# Properties predicted by machine learning for materials that may not exist

ML-r2SCAN + spin-orbit coupling run on C8H12Br4Te [P-1] finished: valence spin splitting = 0.00 meV
ML-r2SCAN + spin-orbit coupling run on AgScCaSeS₄ [R3, no. 146] finished: valence spin splitting = 2.62 meV
ML-r2SCAN + spin-orbit coupling run on BeSc2Te4 [I-4] finished: valence spin splitting = 0.51 meV
ML-r2SCAN + spin-orbit coupling run on Na₂BaMgP₂O₈ [C2/c, no. 15] finished: valence spin splitting = 0.00 meV